Estimated by a model fitted to DFT

When NbRuSb(110)/Cu2CdGeTe4(110) is calculated with surrogate r2SCAN+rVV10, the work of separation is 1.57 J/m². We ran surrogate r2SCAN+rVV10 on P63/mmc Ti2AlC(0001) on Pnma Cr3C(011) and found that its work of separation is 4.71 J/m².